At the ML-r2SCAN meta-GGA level, the Lu3GaS6(110) surface in Cmc2_1, #36 (from the bulk band edges) shows a VBM depth below vacuum of 6.18 eV.